A fitted model's guesses for materials that may not exist (not first-principles results).

ML-r2SCAN run on V3B2 on CdSe(10-10) finished: interface energy = 1.41 J/m²
ML-r2SCAN run on Co–Ta–Ni metallic glass (70 at.% Co, 22 at.% Ta and 8 at.% Ni) (remark: a learned potential made the glass; the modulus is about 15% above a fully relaxed glass's) finished: Young's modulus = 168 GPa
ML-r2SCAN+U run on ZnCo3(P2O7)2 [P21/c] finished: electronic permittivity = 3.10
ML-r2SCAN run on crystalline CdBi electrode on a-ZrO2, with 4.5 O/nm² at the interface (remark: a learned potential made the glass; this method failed a lab check) finished: effective work function = 4.78 eV